# Surrogate-model predictions for possibly hypothetical materials

Q: What does ML-r²SCAN give for Cu2MgWS4 (Pmn21)?
A: The electronic permittivity is 8.5.

Q: What does ML-r²SCAN give for BeSe (R3m)?
A: The electronic permittivity is 5.55.

Task: estimate the ML-r2SCAN and r2SCAN+rVV10 result for Rb2B2Se7 (C2/c).
Answer: electronic permittivity 4.71

Task: estimate the ML-r²SCAN result for MgSiSb2O6 (P3m1).
Answer: electronic permittivity 3.92

Q: What does ML-HSE06, on the structure from r2SCAN+rVV10 give for Sc2Te2Se (R-3m, #166)?
A: The electronic permittivity in HSE06 is 9.5.

Q: What does ML-r²SCAN give for VBiSe4 (P-4, #81)?
A: The electronic permittivity is 12.9.

Q: What does ML-HSE06 give for SeSiO3 (P1, #1)?
A: The electronic permittivity is 2.82.

Task: estimate the ML-r²SCAN result for PbNiF6 (Fm-3m, #225).
Answer: electronic permittivity by r2SCAN 2.63

Q: What does ML-r²SCAN give for BeZnBAsN4 (I-4, #82)?
A: The electronic permittivity by r2SCAN is 5.26.

Q: What does ML-HSE06 give for Pt2TiO6 (C2)?
A: The electronic permittivity is 7.04.

Task: estimate the ML-r²SCAN result for Mg2SiO4 (I4/mmm, #139).
Answer: electronic permittivity 3.16

Task: estimate the ML-r2SCAN and r2SCAN+rVV10 result for Tl3SbS3 (R3m, #160).
Answer: electronic permittivity 9.0

Q: What does ML-r2SCANh give for WOs2Cr4K2O15 (P6_3/mmc, #194)?
A: The electronic permittivity is 5.29.

Q: What does ML-r²SCAN give for CdAg4Si2S7 (Cc, #9)?
A: The electronic permittivity is 5.93.

Task: estimate the ML-r²SCAN result for HfAg2CaO4 (P2_1/c, #14).
Answer: electronic permittivity 4.81

Task: estimate the ML-r2SCAN and r2SCAN+rVV10 result for SrBrCl (Pnma).
Answer: electronic permittivity 3.19

Task: estimate the ML-HSE06 result for Sr5P3F (I4/mcm, #140).
Answer: electronic permittivity 6.64

Task: estimate the ML-HSE06 result for Sn2Mn2TaPS12 (P-1, #2).
Answer: electronic permittivity 7.99

Q: What does ML-r²SCAN give for ScSbSe3 (C2/c, #15)?
A: The electronic permittivity by r2SCAN is 10.4.

Task: estimate the ML-HSE06 result for CoNaGeO4 (P2_1/m, #11).
Answer: electronic permittivity 3.60

Task: estimate the ML-r²SCAN result for ZnN2H4Te (P2_1, #4).
Answer: electronic permittivity by r2SCAN 4.38

Task: estimate the ML-r²SCAN result for OsThH6 (R-3m, #166).
Answer: electronic permittivity 7.77

Q: What does ML-r²SCAN give for InBiN2 (P3_1, #144)?
A: The electronic permittivity is 9.3.

Task: estimate the ML-HSE06 result for YGeSbO6 (P312).
Answer: electronic permittivity 3.52